ML estimates for possibly hypothetical materials (not calculations):

With ML-r²SCAN, we obtain for Sr4La2Bi2Mg3NiTa2Sb2O24 in No. 2 an estimated logarithmic volume derivative of the minimum direct bandgap of -0.05 eV.

Calculations on C4H6CuN6Na2O4 in No. 13 with ML-r²SCAN+rVV10 yield an estimated logarithmic volume derivative of the minimum direct bandgap of 0.37 eV.

With ML-r²SCAN, we obtain for Ca3SnF2 in Cmcm an estimated logarithmic volume derivative of the minimum direct bandgap of -1.11 eV.

With ML-r²SCAN, we obtain for Na2AlZn2GeF11 in No. 74 an estimated logarithmic volume derivative of the minimum direct bandgap of 0.35 eV.

Calculations on KClO4 in No. 216 with ML-r²SCAN yield an estimated logarithmic volume derivative of the minimum direct bandgap of -2.10 eV.

Calculations on YSeCl in R-3m with ML-r²SCAN+rVV10 yield an estimated logarithmic volume derivative of the minimum direct bandgap of 1.37 eV.

With ML-r²SCAN, we obtain for CaSc4HS3N3 in No. 175 an estimated logarithmic volume derivative of the minimum direct bandgap of 0.60 eV.

With ML-r²SCAN+rVV10, we obtain for Si6H10O5 in No. 72 an estimated logarithmic volume derivative of the minimum direct bandgap of 2.14 eV.

With ML-r²SCAN+rVV10, we obtain for TlCl2 in I41/a an estimated logarithmic volume derivative of the minimum direct bandgap of 3.14 eV.

Calculations on C6Li10CuN8O6 in No. 2 with ML-r²SCAN+rVV10 yield an estimated logarithmic volume derivative of the minimum direct bandgap of -0.02 eV.

Calculations on ordered Na2Zr0.5Ti0.5Ag2Se2S2 in No. 8 with ML-r²SCAN+rVV10 yield an estimated logarithmic volume derivative of the minimum direct bandgap of 0.44 eV.

Calculations on Rb3Li2GaMo4O16 in I-42d with ML-r²SCAN yield an estimated logarithmic volume derivative of the minimum direct bandgap of -0.05 eV.

With ML-r²SCAN, we obtain for BiGa2Ge4SbTe12 in No. 1 an estimated logarithmic volume derivative of the minimum direct bandgap of 1.95 eV.

Calculations on RbTaOBr4 in No. 5 with ML-r²SCAN yield an estimated logarithmic volume derivative of the minimum direct bandgap of 0.89 eV.

Calculations on BaSiP2 in No. 122 with ML-r²SCAN yield an estimated logarithmic volume derivative of the minimum direct bandgap of 3.64 eV.

Calculations on HfSnMoO6 in P42nm with ML-r²SCAN yield an estimated logarithmic volume derivative of the minimum direct bandgap of 0.18 eV.

Calculations on Ca2Mg5Sn10Hg3As20 in P21 with ML-r²SCAN+rVV10 yield an estimated logarithmic volume derivative of the minimum direct bandgap of -3.95 eV.

With ML-r²SCAN+U, we obtain for RbZrF4 in No. 129 an estimated logarithmic volume derivative of the minimum direct bandgap of 0.25 eV.

With ML-r²SCAN+rVV10, we obtain for LiAl(SO3)2·10H2O in P1 an estimated logarithmic volume derivative of the minimum direct bandgap of -3.86 eV.

With ML-r²SCAN+rVV10, we obtain for RhZnSe2Br in Pnma an estimated logarithmic volume derivative of the minimum direct bandgap of -0.42 eV.

With ML-r²SCAN, we obtain for Ba3InRhO6 in No. 167 an estimated logarithmic volume derivative of the minimum direct bandgap of -4.43 eV.

Calculations on ScCo3O6 in No. 12 with ML-r²SCAN+U yield an estimated logarithmic volume derivative of the minimum direct bandgap of -0.60 eV.

Calculations on PbNi2SnO6 in No. 146 with ML-r²SCAN+U yield an estimated logarithmic volume derivative of the minimum direct bandgap of -1.66 eV.

Calculations on CsLiCrO4 in No. 14 with ML-r²SCAN yield an estimated logarithmic volume derivative of the minimum direct bandgap of -0.18 eV.

With ML-r²SCAN+rVV10, we obtain for Al2GaBSb4 in P-1 an estimated logarithmic volume derivative of the minimum direct bandgap of -0.20 eV.

With ML-r²SCAN+rVV10, we obtain for C16H16Cl2O2Pb in Cc an estimated logarithmic volume derivative of the minimum direct bandgap of 0.90 eV.

With ML-r²SCAN+rVV10, we obtain for K4Ru2OF10 in I4/mmm an estimated logarithmic volume derivative of the minimum direct bandgap of 0.16 eV.

With ML-r²SCAN, we obtain for KTm2Cu3Se5 in No. 63 (remark: 4f levels left out) an estimated logarithmic volume derivative of the minimum direct bandgap of 1.26 eV.

Calculations on RhAsSe in R3 with ML-r²SCAN+rVV10 yield an estimated logarithmic volume derivative of the minimum direct bandgap of -1.68 eV.

With ML-r²SCAN, we obtain for InScWO6 in P-31c an estimated logarithmic volume derivative of the minimum direct bandgap of -2.41 eV.